Estimates, from a fitted model

For each compound: ML-estimated formation enthalpy per atom [eV/atom]; ML-estimated bulk modulus [GPa]; ML-estimated melting point [K]; ML-estimated Debye temperature [K]
Fe2Pt2O7: -1.09, 230, 1515, 440
NiH6SeO7: -1.03, 37, 631, 400
SiHf3: -0.60, 130, 2324, 270
Mo3O8: -1.94, 41, 1143, 360
K2PdH6: -0.26, 14, 657, 260
Sr3N2: -0.70, 61, 1527, 290
MnCdSe3: -0.59, 57, 1105, 210
PtI: -0.12, 35, 958, 130
SiAu2: -0.05, 130, 990, 190
NaEuF4: -3.81, 66, 1241, 340
AlAuCl6: -1.03, 11, 410, 150
HfNbSb4: -0.48, 100, 1583, 310
CeAl6: -0.31, 80, 1497, 410
Li9O3N: -1.52, 67, 1265, 790
GdV: 0.02, 60, 1398, 220
Cs2HfBr6: -1.98, 13, 1123, 120